Machine-learning estimates, not calculations

1. Sr(111)/CaO(110): surrogate r2SCAN+rVV10 (remark: this method failed a lab check: a work of adhesion's change between two substrates) work of separation W_sep 1.1 J/m^2
2. Pm-3m YPd3(111) on P63/mmc Lu(0001): surrogate r2SCAN+rVV10 work of separation W_sep 3.5 J/m^2